Estimates, from a fitted model

compound | ML-estimated dielectric constant
NbNdO6Sr2 | 30.7
Zr0.8Pt0.2ClO0.43 (R-3m) | 10.4
LaSr3Ta3Se12 (R-3) | 26.9
CaP4H2O11.94Se0.06 | 5.9
CaZr0.99Cr0.01O3 | 34.3
RbNd(WO4)2 | 12.7
Ba5La8Ni4O21 (I4/m) | 26.4
Ca0.3La1.25Ba1.363Sr0.087Cu3O6.4 | 19.5
Sr4LaB3O10 | 11.2
AgSrN | 17.5
CuBa4Ta4S15 | 20.0
K2H0.1Na1.9Eu4Ta2O13 | 18.0
Lu3Cr3Al4Te6Se9 | 14.1
NdNbTiO6 | 34.7
Ba3LaTa3S12 | 29.4
Pr2O2SiN2 | 18.3
BaZr0.15Ti0.85O3 | 170
Y3ClO4 | 11.2
SrMg2V2O8 | 9.5
CaZrGe3O9 | 10.7
LiAlP2O7 | 7.5
Ba2Tb0.1Dy0.9NbCe0.018O6.04 | 41.0
Ba3MgTa2SO12 | 15.6
LiTi2GaO6 | 21.6